Task: estimate the ML-HSE06 + spin-orbit coupling result for the junction between AlAs₀.₁₂₅P₀.₃₁₂₅Sb₀.₅₆₂₅ and In₀.₄₃₇₅Ga₀.₅₆₂₅As₀.₅₆₂₅P₀.₄₃₇₅, pseudomorphic on InP(001) (remark: this method failed a lab check).
Answer: conduction-band offset (In₀.₄₃₇₅Ga₀.₅₆₂₅As₀.₅₆₂₅P₀.₄₃₇₅ minus AlAs₀.₁₂₅P₀.₃₁₂₅Sb₀.₅₆₂₅) -0.51 eV

Q: What does ML-HSE06 + spin-orbit coupling give for In0.5Ga0.5P/Al0.5Ga0.5As0.6875Sb0.3125 on GaAs(001) (remark: this method failed a lab check)?
A: The conduction-band offset (Al₀.₅Ga₀.₅As₀.₆₈₇₅Sb₀.₃₁₂₅ minus In₀.₅Ga₀.₅P) is 0.15 eV.